Machine-learning estimates, not calculations

According to surrogate r2SCAN meta-GGA, diffusion of the Ca(C)-V(C) complex in 4H-silicon carbide (-2 charge state) has a migration barrier of 4.28 eV.

At the ML-HSE06 hybrid DFT level, a defect pair of a tin-on-hafnium substitution and nitrogen at an interstitial site in baddeleyite-type hafnia shows a binding energy (positive if they attract) (Sn_Hf(-2) + N_i(-3) → Sn_Hf–N_i(-5)) of -0.76 eV.